According to ML-r2SCAN+rVV10, In₄CdSb₄Se (R3m) (at 300 K) has a κ-weighted median phonon speed of 1.78 km/s.

According to ML-r2SCAN+rVV10, CdMnTeSe (Cc) (at 300 K) has a κ-weighted median phonon speed of 1.66 km/s.

According to ML-r2SCAN meta-GGA, HoGd₃Na₄O₈ (R3̄) (at 300 K) has a κ-weighted median phonon speed of 2.78 km/s.

According to ML-r2SCAN+U, Mn₂FeSiS₄ (Cm) (at 300 K) has a κ-weighted median phonon speed of 2.48 km/s.

At the ML-r2SCAN meta-GGA level, Y3Tm2Al3O12 (Ia-3d) (at 300 K) shows a κ-weighted median phonon speed of 3.42 km/s.

At the ML-r2SCAN meta-GGA level, AlNaFr₂F₆ (R3̄m) (at 300 K) shows a κ-weighted median phonon speed of 1.74 km/s.

At the ML-r2SCAN meta-GGA level, SrSi₄O₉ (P321) (at 300 K) shows a κ-weighted median phonon speed of 3.00 km/s.

At the ML-r2SCAN+rVV10 level, CdPb₃Se₄ (R3̄m) (at 300 K) shows a κ-weighted median phonon speed of 1.43 km/s.

At the ML-r2SCAN meta-GGA level, LiRhF4 (I41/a) (at 300 K) shows a κ-weighted median phonon speed of 2.56 km/s.

According to ML-r2SCAN meta-GGA, Y5O2NS4 (C2/m) (at 300 K) has a κ-weighted median phonon speed of 3.05 km/s.

At the ML-r2SCAN meta-GGA level, SnCd₂P₂Se (I4̄m2) (at 300 K) shows a κ-weighted median phonon speed of 1.92 km/s.

At the ML-r2SCAN meta-GGA level, TiEr₂O₅ (Pnma) (at 300 K) shows a κ-weighted median phonon speed of 2.91 km/s.

At the ML-r2SCAN+rVV10 level, Rb2ZnTe2 (Amm2) (at 300 K) shows a κ-weighted median phonon speed of 1.31 km/s.

According to ML-r2SCAN+U, Mn₂O₅S (I4₁/amd) (at 300 K) has a κ-weighted median phonon speed of 2.96 km/s.

At the ML-r2SCAN+rVV10 level, Al₂Li₂Te₃Se (C2) (at 300 K) shows a κ-weighted median phonon speed of 1.86 km/s.

According to ML-r2SCAN meta-GGA, CaBi2ZrO6 (R3) (at 300 K) has a κ-weighted median phonon speed of 2.19 km/s.

According to ML-r2SCAN+U, CoNiBaF₆ (P3̄1c) (at 300 K) has a κ-weighted median phonon speed of 2.13 km/s.

According to ML-r2SCAN+rVV10, Ba₆Si₂BSbAs₄ (C2/c) (at 300 K) has a κ-weighted median phonon speed of 1.68 km/s.

According to ML-r2SCAN meta-GGA, Ca2SbN3 (Cmc21) (at 300 K) has a κ-weighted median phonon speed of 3.25 km/s.

At the ML-r2SCAN+rVV10 level, CuZn2H12 (P-1) (at 300 K) shows a κ-weighted median phonon speed of 2.09 km/s.

According to ML-r2SCAN+rVV10, ZnSnSb2 (I-42d) (at 300 K) has a κ-weighted median phonon speed of 1.96 km/s.

At the ML-r2SCAN+rVV10 level, GaBi₃S₆ (R3m) (at 300 K) shows a κ-weighted median phonon speed of 1.69 km/s.

At the ML-r2SCAN+rVV10 level, Bi₄ThSe₃S₅ (R3m) (at 300 K) shows a κ-weighted median phonon speed of 1.49 km/s.

At the ML-r2SCAN+rVV10 level, Na6MnSe4 (P63mc) (at 300 K) shows a κ-weighted median phonon speed of 1.80 km/s.

According to ML-r2SCAN meta-GGA, CuSiSeS (R3m) (at 300 K) has a κ-weighted median phonon speed of 2.58 km/s.

At the ML-r2SCAN+U level, Cu2PtSiO5 (C2/m) (at 300 K) shows a κ-weighted median phonon speed of 2.65 km/s.

According to ML-r2SCAN+rVV10, Zn₂CdMgS₄ (I4̄2m) (at 300 K) has a κ-weighted median phonon speed of 2.52 km/s.

According to ML-r2SCAN+rVV10, Hf₂ScLiS₆ (P3̄1m) (at 300 K) has a κ-weighted median phonon speed of 2.70 km/s.

At the ML-r2SCAN meta-GGA level, SrLiLaSe2S (P-1) (at 300 K) shows a κ-weighted median phonon speed of 2.08 km/s.

At the ML-r2SCAN+U level, MoNiCaO₆ (C2) (at 300 K) shows a κ-weighted median phonon speed of 3.22 km/s.

According to ML-r2SCAN meta-GGA, Ga₂Se₄O₁₁ (Pc) (at 300 K) has a κ-weighted median phonon speed of 2.51 km/s.

At the ML-r2SCAN+U+rVV10 level, WF₄ (P1̄) (at 300 K) shows a κ-weighted median phonon speed of 2.20 km/s.